Calculated results with some random noise added

Crystal, Symmetry, System, Functional, Result
wurtzite AlN, -, nearest-neighbour pair of the Hf_Al substitutional defect and the Be_Al substitutional defect, approximate HSE06, depth of the 0/-1 level below the CBM -0.11 eV
alpha-quartz SiO2, P3221, Hf on Si's site next to interstitial O, approximate HSE06, charge transition level (0/-1) below the conduction band minimum 4.63 eV